Neural-network predictions for materials that may not exist.

[ML-HSE06 hybrid DFT] mercuric cyanamide (I-42d): predicted bandgap = 2.5 eV
[ML-r2SCAN meta-GGA] BeMgGeCN4 (Pc): static relative permittivity = 9
[ML-r2SCAN+rVV10 with HSE06 band edges] TiSi2(111) (Fddd)/Ag2GeS3(100) contact (remark: this method failed a lab check): barrier height ΦBn = 0.5 eV
[ML-r2SCAN with HSE06 band edges] Mg2SnGeAs4 (P21/c), Sn vacancy, in the growth that favours it most (remark: further charges may be stable): formation energy (EF = Eg/2) = 2.1 eV
[ML-r2SCAN+rVV10] melt-quenched amorphous 75.4Ta2O5-15.8GeO2-8.8TiO2 (mol%) (remark: a learned potential made the glass): formation energy relative to the pure elements = -2.9 eV per atom
[ML-HSE06 with spin–orbit coupling] Cd0.5Mg0.5Se/In0.3125Ga0.6875As0.25Sb0.75 interface, coherently strained to (001)-oriented AlAs0.375Sb0.625 (remark: this method failed a lab check): barrier height for holes going from Cd0.5Mg0.5Se to In0.3125Ga0.6875As0.25Sb0.75 = -1.9 eV
[ML-r2SCAN+rVV10] Au2O3(110)/BAs(110) junction (remark: this method failed a lab check): ideal work of separation (W_sep) = 3.3 J m-2
[ML-r2SCAN meta-GGA] Mo2TaAl2N6 (Cmcm): formation energy per atom = -1.0 eV per atom
[an ML model of a dielectric-dependent hybrid with spin–orbit coupling] K0.5Ag0.5NbO3/PbTiO3 interface, coherently strained to (001)-oriented Ba0.5Pb0.5SnO3 (remark: this method failed a lab check): barrier height for electrons going from K0.5Ag0.5NbO3 to PbTiO3 = 0.3 eV
[ML-r2SCAN meta-GGA] Ti3CNS (P-3m1), (0001) surface: work function = 5.4 eV
[ML-r2SCAN meta-GGA] Ag3Mg2Li9I16 (P-1), (103) surface: ionization potential (IP) = 6.1 eV
[ML-HSE06 hybrid DFT] AgCs2I3 (Pnma), (120) surface, from the bulk band edges: ionization potential (IP) = 5.6 eV